Q: What does ML-HSE06 + spin-orbit coupling give for In0.0625Al0.375Ga0.5625Sb/InAs0.75P0.25 grown on InAs(001) (remark: this method failed a lab check)?
A: The ΔEc (second layer relative to the first layer) is -1.12 eV.

Q: What does ML-r2SCAN+U give for the monoclinic Mn3Cu2O8 (051) surface (C2, no. 5) (from the bulk band edges)?
A: The IP is 6.76 eV.

Q: What does ML-r2SCAN+rVV10 with HSE06 band edges give for the cubic ScPt(111)/trigonal La2O3(0001) interface (remark: this method failed a lab check)?
A: The electron barrier height is 1.66 eV.

Task: estimate the ML-DFT (r2SCAN) result for W2B on CdTe(110).
Answer: interfacial energy 2.17 J/m2

Task: estimate the ML-DFT (r2SCAN) result for amorphous Fe83B8Nb9 (remark: a learned potential made the glass; the modulus is about 15% above a fully relaxed glass's).
Answer: elastic modulus (E) 147 GPa

Task: estimate the ML-HSE06 + spin-orbit coupling result for GaAs0.5625Sb0.4375/In0.125Ga0.875As0.125Sb0.875 grown on InP(001) (remark: this method failed a lab check).
Answer: ΔEv (first layer relative to the second layer) -0.43 eV

Q: What does ML-DFT (r2SCAN) give for the monoclinic Mn4YB4 (010) surface (P2/c, no. 13)?
A: The surface energy per unit area is 2.21 J/m2.

Q: What does ML-r2SCAN with HSE06 band edges give for a F vacancy in triclinic C8H6F3IO6S (P-1, no. 2) (remark: further charges may be stable)?
A: The ε(+/0) − Ev is 1.16 eV.

Task: estimate the ML-HSE06 + spin-orbit coupling result for In0.75Al0.0625Ga0.1875As0.6875P0.3125/In0.375Ga0.625As0.625P0.375 grown on GaAs(001) (remark: this method failed a lab check).
Answer: ΔEc (second layer relative to the first layer) 0.20 eV

Task: estimate the ML-r2SCAN+rVV10 result for the trigonal BiYAsCl3 (10-11) surface (P3221, no. 154).
Answer: IP 5.72 eV

Q: What does ML-r2SCAN+U+rVV10 give for monoclinic CdCs2F4 (Cm, no. 8)?
A: The effective hole mass is 2.88 m0.

Task: estimate the ML model of a dielectric-dependent hybrid + spin-orbit coupling result for K0.5Na0.5Ta0.25Nb0.75O3/AgTaO3 grown on SrTiO3(001) (remark: this method failed a lab check).
Answer: ΔEc (second layer relative to the first layer) 0.65 eV

Q: What does ML-RPBE give for the monoclinic Ni4MgPoGe2 (011) surface (Pm, no. 6)?
A: The N adsorption energy (RPBE) is 0.77 eV.

Q: What does ML-r2SCAN+U give for Tb2Co(SO4)2(MoO3)2 (P-1) (at 300 K)?
A: The lattice contribution to thermal conductivity in the isotopically pure limit is 2.11 W/mK.

Q: What does ML-r2SCAN+rVV10 give for amorphous Ti49Nb30W14Si7 oxide (remark: a learned potential made the glass)?
A: The formation energy is -2.94 eV per atom.

Task: estimate the ML-DFT (r2SCAN) result for the (011) surface of C9H8O2S (P-1) (from the bulk band edges).
Answer: IP 5.54 eV

Task: estimate the ML-r2SCAN+rVV10 result for trigonal Au24InTl3Nb4Li4 (P-31c, no. 163).
Answer: estimated VBM–CBM gap 0.00 eV

Task: estimate the ML-DFT (r2SCAN) result for the rhombohedral CdHfB2O6 (0001) surface (R-3, no. 148).
Answer: surface energy per unit area 0.93 J/m2

Task: estimate the ML-hybrid DFT (HSE06) result for P vacancy in B3AsP2 (Cc) (remark: further charges may be stable).
Answer: ε(0/−) − Ev 1.17 eV

Task: estimate the ML-r2SCAN+rVV10 result for monoclinic MgSiAsP (Cc, no. 9) (at T = 300 K).
Answer: lattice contribution to thermal conductivity in the isotopically pure limit 17.8 W/mK

Q: What does ML-r2SCAN+rVV10 give for amorphous Si55Co21Ti14Al10 oxide (remark: a learned potential made the glass)?
A: The material density is 2.84 g/cc.

Q: What does ML-DFT (r2SCAN) give for the (110) surface of CaLa3N4 (Pm-3m)?
A: The surface energy per unit area is 0.72 J/m2.

Task: estimate the ML-r2SCAN+rVV10 result for amorphous GeSbTeSe (atomic ratio Ge:Sb:Te:Se = 6:5:36:53) (remark: a learned potential made the glass).
Answer: material density 5.01 g/cc

Q: What does ML-DFT (r2SCAN) give for rhombohedral MgGeS3O12 (R3c, no. 161)?
A: The effective hole mass is 8.7 m0.